Properties predicted by machine learning for materials that may not exist (not first-principles results)

Formula	Space group	Method	ρ × λ (worst axis) [×10⁻¹⁶ Ω m²]
Zn₄K₅Ca₂	Fmmm, no. 69	ML-r2SCAN meta-GGA	40.0
Ga₂Ba₆Sb	Immm, no. 71	ML-r2SCAN meta-GGA	134
BaCa4Mg5	P3m1	ML-r2SCAN meta-GGA	26.4
La3Zr	I4/mmm	ML-r2SCAN meta-GGA	14.7
PdPt₉Nb₂	P4/mmm, no. 123	ML-r2SCAN meta-GGA	34.0
Pt₂CoV	P4/mmm, no. 123	ML-r2SCAN meta-GGA	12.3
Zn₂Hf₅C₃	R3̄m, no. 166	ML-r2SCAN meta-GGA	70
Os₂Nb₄C₃As₃	C2/c, no. 15	ML-r2SCAN meta-GGA	26.0
Nb8VIr4Rh3	R3m	ML-r2SCAN meta-GGA	15.6
Zr2MnAl6Cu	P4/mmm	ML-r2SCAN meta-GGA	33.2
Ru₆Lu	R3̄m, no. 166	ML-r2SCAN meta-GGA	12.9
LaPtRh	Imma	ML-r2SCAN meta-GGA	16.5
Al₂ZnTa	I4/mmm, no. 139	ML-r2SCAN meta-GGA	17.8
BiPd₁₄Ca₃	P3m1, no. 156	ML-r2SCAN meta-GGA	25.6
Bi₉In₂Sr₂BaTe	Pmn2₁, no. 31	ML-r2SCAN+rVV10	77
SnZnTi	Amm2, no. 38	ML-r2SCAN meta-GGA	22.8